Estimates from a network trained on simulations for real and hypothetical materials (not simulated directly):

ML-DD-RSH-CAM run on Ti2RhIrGe2 (No. 6), V(Rh) (remark: further charges may be stable) finished: transition level above valence band (+1/0) = 0.97 eV
ML-r²SCAN+rVV10 run on PtAsTe4 (No. 2), (111) surface plane finished: work function = 4.73 eV
an ML model of a dielectric-dependent hybrid + spin-orbit coupling run on lanthanum gallate/sodium niobate interface grown on SrTiO3(001) (remark: this method failed a lab check) finished: electron barrier from the first layer into the second = -2.36 eV
ML-r²SCAN run on Mg30Pt17Zn2 (No. 115), V(Pt)^×, Pt-rich growth conditions finished: defect formation energy = 0.47 eV
ML-r²SCAN+rVV10 run on Rb2Li4Nb3Ag3S12 (Fddd), (011) surface finished: surface energy = 0.31 J/m2
ML-HSE06 run on SiSeS (No. 14), (100) surface plane, from the bulk band edges finished: ionization energy = 6.78 eV
ML-r²SCAN+rVV10 run on orthorhombic zinc orthostannate (100) [spinel (110)] with a cubic germanium(100) overlayer (remark: this method failed a lab check) finished: work of separation = 1.62 J/m²
ML-r²SCAN+U run on MgNiSi2O6 (C2/c) finished: bulk modulus = 137 GPa
ML-r²SCAN+rVV10 run on cubic calcium fluoride (110) with a D03 triiron aluminide (110) overlayer, fit 2 (remark: this method failed a lab check) finished: work of separation = 0.67 J/m²
ML-r²SCAN with hybrid band edges run on gallium nitride/amorphous Lu0.7Zr0.3O1.65 interface (remark: a learned potential made the glass; this method failed a lab check) finished: electron barrier = 1.52 eV
ML-r²SCAN with HSE06 band edges run on Sc2CdS4 (No. 62), Cd(S), at the defect's most favorable μ limit (remark: further charges may be stable) finished: formation energy with Fermi level in mid gap = 1.57 eV
ML-r²SCAN run on BaZnSnSe4 (Pc) finished: mean lattice thermal conductivity with one isotope of each element at 300 K by the Boltzmann equation in r2SCAN = 0.73 W/(m K)
ML-r²SCAN+rVV10 run on tetragonal barium triselenide (001) with an antifluorite potassium telluride (111) overlayer (remark: this method failed a lab check) finished: work of separation = 0.25 J/m²
ML-r²SCAN run on Ge in Cu at 550 K finished: free energy of segregation to grain boundaries = -0.39 eV
ML-r²SCAN+rVV10 run on Cd5TeS4 (R3m) (remark: without LO-TO splitting) finished: top optical phonon = 296 cm-1
ML-HSE06 run on amorphous Sb64La36 oxynitride with 39% N (remark: a learned potential made the glass) finished: predicted gap with tail states = 2.92 eV